Surrogate-model predictions for known or invented materials

ML-HSE06 with spin–orbit coupling gives the GaAs₀.₁₂₅P₀.₆₂₅Sb₀.₂₅/SiGe (Ge content 12.5%) heterojunction grown on In₀.₁₂₅Ga₀.₈₇₅As(110) (remark: this method failed a lab check) a valence band offset E_v(first layer) − E_v(second layer) of 0.05 eV.

ML-HSE06 with spin–orbit coupling predicts that In0.0625Al0.625Ga0.3125N/Mg0.25Cd0.125Zn0.625O on GaN(10−10) (remark: this method failed a lab check) has a valence band offset E_v(first layer) − E_v(second layer) of -0.19 eV.

ML-HSE06 with spin–orbit coupling gives the ZnSSe (Se content 81.25%)/GaAs heterojunction grown on GaAs(110) (remark: this method failed a lab check) a valence band offset E_v(first layer) − E_v(second layer) of -1.03 eV.

ML-HSE06 with spin–orbit coupling gives the AlGaAs (Al content 31.25%)/In₀.₄₃₇₅Ga₀.₅₆₂₅As₀.₄₃₇₅P₀.₅₆₂₅ heterojunction grown on GaAs(001) (remark: this method failed a lab check) a valence band offset E_v(first layer) − E_v(second layer) of 0.00 eV.

ML-HSE06 with spin–orbit coupling predicts that the AlGaAs (Al content 12.5%)/SiGe (Ge content 68.75%) heterojunction grown on GaP(001) (remark: this method failed a lab check) has a valence band offset E_v(first layer) − E_v(second layer) of -0.37 eV.

ML-HSE06 with spin–orbit coupling gives the InAlAs (In content 43.75%)/Hg₀.₅Mg₀.₅S₀.₅₆₂₅Se₀.₄₃₇₅ heterojunction grown on InP(001) (remark: this method failed a lab check) a valence band offset E_v(first layer) − E_v(second layer) of 0.81 eV.

ML-HSE06 with spin–orbit coupling gives the AlAs/In₀.₂₅Al₀.₇₅As₀.₈₁₂₅Sb₀.₁₈₇₅ heterojunction grown on Ge(110) (remark: this method failed a lab check) a valence band offset E_v(first layer) − E_v(second layer) of -0.64 eV.

ML-HSE06 with spin–orbit coupling gives the In₀.₃₁₂₅Ga₀.₆₈₇₅As₀.₂₅Sb₀.₇₅/In₀.₇₅Al₀.₂₅As₀.₇₅Sb₀.₂₅ heterojunction grown on GaSb(110) (remark: this method failed a lab check) a valence band offset E_v(first layer) − E_v(second layer) of 0.42 eV.

ML-HSE06 with spin–orbit coupling predicts that the SiGe (Ge content 87.5%)/CdSe heterojunction grown on Si(001) (remark: this method failed a lab check) has a valence band offset E_v(first layer) − E_v(second layer) of 1.06 eV.

ML-HSE06 with spin–orbit coupling predicts that the GaAs/Si heterojunction grown on GaAs(001) (remark: this method failed a lab check) has a valence band offset E_v(first layer) − E_v(second layer) of 0.10 eV.

ML-HSE06 with spin–orbit coupling gives the SiGe (Ge content 6.25%)/ZnSe heterojunction grown on Si(001) (remark: this method failed a lab check) a valence band offset E_v(first layer) − E_v(second layer) of 0.53 eV.

ML-HSE06 with spin–orbit coupling predicts that the Al₀.₃₇₅Ga₀.₆₂₅As₀.₈₇₅Sb₀.₁₂₅/Al₀.₅Ga₀.₅As₀.₈₇₅P₀.₁₂₅ heterojunction grown on GaAs(001) (remark: this method failed a lab check) has a valence band offset E_v(first layer) − E_v(second layer) of 0.37 eV.

ML-HSE06 with spin–orbit coupling gives the SiGe (Ge content 90.625%)/Si₀.₈₄₃₇₅Ge₀.₁₂₅Sn₀.₀₃₁₂₅ heterojunction grown on Si₀.₇₅Ge₀.₂₅(001) (remark: this method failed a lab check) a valence band offset E_v(first layer) − E_v(second layer) of 0.69 eV.

ML-HSE06 with spin–orbit coupling predicts that the AlAs/Al₀.₂₅Ga₀.₇₅As₀.₃₇₅P₀.₆₂₅ heterojunction grown on GaAs(001) (remark: this method failed a lab check) has a valence band offset E_v(first layer) − E_v(second layer) of -0.26 eV.

ML-HSE06 with spin–orbit coupling predicts that Al0.3125Ga0.6875As/In0.4375Al0.5625As on GaAs(001) (remark: this method failed a lab check) has a valence band offset E_v(first layer) − E_v(second layer) of -0.01 eV.

ML-HSE06 with spin–orbit coupling predicts that the InPSb (Sb content 62.5%)/InAlSb (In content 18.75%) heterojunction grown on GaSb(001) (remark: this method failed a lab check) has a valence band offset E_v(first layer) − E_v(second layer) of 0.15 eV.

ML-HSE06 with spin–orbit coupling predicts that the InGaAs (In content 87.5%)/InAsP (P content 75%) heterojunction grown on GaSb(001) (remark: this method failed a lab check) has a valence band offset E_v(first layer) − E_v(second layer) of 0.20 eV.

ML-HSE06 with spin–orbit coupling predicts that the In₀.₁₈₇₅Al₀.₁₂₅Ga₀.₆₈₇₅As/GaAsSb (Sb content 62.5%) heterojunction grown on InAs₀.₂₅P₀.₇₅(001) (remark: this method failed a lab check) has a valence band offset E_v(first layer) − E_v(second layer) of -0.38 eV.

ML-HSE06 with spin–orbit coupling predicts that the SiGe (Ge content 15.625%)/SiSn (Sn content 6.25%) heterojunction grown on Ge(110) (remark: this method failed a lab check) has a valence band offset E_v(first layer) − E_v(second layer) of 0.00 eV.

ML-HSE06 with spin–orbit coupling predicts that the CdS/CdSe heterojunction grown on InAs₀.₉₃₇₅Sb₀.₀₆₂₅(001) (remark: this method failed a lab check) has a valence band offset E_v(first layer) − E_v(second layer) of -0.35 eV.

ML-HSE06 with spin–orbit coupling gives the HgCdS (Hg content 50%)/AlAsSb (Sb content 31.25%) heterojunction grown on InAs(001) (remark: this method failed a lab check) a valence band offset E_v(first layer) − E_v(second layer) of -0.83 eV.

ML-HSE06 with spin–orbit coupling predicts that the Al₀.₃₁₂₅Ga₀.₆₈₇₅P₀.₈₁₂₅Sb₀.₁₈₇₅/InGaP (In content 62.5%) heterojunction grown on In₀.₈₁₂₅Al₀.₁₈₇₅P(001) (remark: this method failed a lab check) has a valence band offset E_v(first layer) − E_v(second layer) of 0.35 eV.

ML-HSE06 with spin–orbit coupling predicts that the InGaAs (In content 25%)/In₀.₁₂₅Al₀.₀₆₂₅Ga₀.₈₁₂₅As heterojunction grown on GaP(001) (remark: this method failed a lab check) has a valence band offset E_v(first layer) − E_v(second layer) of 0.09 eV.

ML-HSE06 with spin–orbit coupling predicts that the SiGe (Ge content 56.25%)/Si₀.₉₃₇₅P₀.₀₆₂₅ heterojunction grown on Si₀.₄₃₇₅Ge₀.₅₆₂₅(001) (remark: this method failed a lab check) has a valence band offset E_v(first layer) − E_v(second layer) of 0.33 eV.